Approximate values from a learned model for materials that may not exist

ML-r²SCAN and r²SCAN+rVV10 run on Tl2GeAs2S6 (space group P-3) finished: static dielectric constant = 18.8
ML-PBE0 run on sodium lanthanum titanate (space group P-43m) finished: static dielectric constant = 151
ML-r2SCAN run on Al4As3P (space group P-43m) finished: static dielectric constant = 10.2
ML-r2SCAN run on PbV2O7 (space group P21) finished: static dielectric constant = 11.6
ML-r²SCAN+rVV10 run on Zn3(BO3)(OH)2F (space group P21/m) finished: static dielectric constant = 7.2
ML-r2SCAN run on LaAgMgTeO6 (space group P21) finished: static dielectric constant = 15.2
ML-r2SCAN run on C10H12CdO8 (space group C2/c) finished: static dielectric constant = 4.64
ML-r²SCAN and r²SCAN+rVV10 run on Cs3AuPb2Sn2 (space group Pmmn) finished: static dielectric constant = 13.5
ML-r²SCAN and r²SCAN+rVV10 run on C12H26N6O8 (space group P-1) finished: static dielectric constant = 3.99
ML-r2SCAN run on TmAgS2 (space group Pnma) finished: static dielectric constant = 15.8
ML-r²SCANh run on Mn2Fe2O7 (space group Fd-3m) finished: static dielectric constant = 27.1
ML-PBEsol+U run on Cu3Bi3I5N2O5 (space group P21/c) finished: static dielectric constant = 21.5
ML-r2SCAN run on NaLaRh4O8 (space group P1) finished: static dielectric constant = 16.5
ML-r²SCAN, with HSE06's ε∞ run on Sr2LaRuO6 (space group C2/m) finished: static dielectric constant = 24.9
ML-r²SCAN+U and HSE06 run on Ti7VCu6Si8O36 (space group Pm) finished: static dielectric constant = 13.4
ML-r²SCAN+U, with HSE06's ε∞ run on Rb6BaNiFe4(PO4)6 (space group R-3) finished: static dielectric constant = 9.0
ML-r²SCAN and HSE06 run on Sr19O18(O2) (space group P4/nnc) finished: static dielectric constant = 20.0
ML-r²SCAN+rVV10 run on Cs3Sr7RuF20 (space group P6222) finished: static dielectric constant = 7.6
ML-r²SCAN and PBEsol+U run on K2Sc3Nb3O10 (space group P1) finished: static dielectric constant = 15.0
ML-r2SCAN run on KNb(PO4)2 (space group P-3) finished: static dielectric constant = 10.5
ML-r²SCAN and r²SCAN+rVV10 run on Si4H4AgF4N2NbO (space group Cmce) finished: static dielectric constant = 5.80
ML-r2SCAN run on La3Lu4BWO14 (space group P63) finished: static dielectric constant = 19.2
ML-r2SCAN run on CsMoO2(PO4) (space group Fddd) finished: static dielectric constant = 8.6
ML-r²SCAN and r²SCAN+rVV10 run on Cs2BeTe2 (space group Ibam) finished: static dielectric constant = 7.8